Surrogate-model predictions

formula & system & theory & binding energy (positive if they attract) (Fermi level at the conduction band's bottom) [eV] \\
\hline
monoclinic HfO$_{2}$ & Nb-on-Hf substitution paired with O on the Hf site & ML-HSE06 hybrid DFT & 0.08 \\